SrIrO₄ (strontium iridium oxide) in C2/c, #15, vacancy-mediated Sr self-diffusion, ion charge: 2, path: the easiest; ML-r2SCAN on a learned potential's paths; migration energy ΔEm: 0.94 eV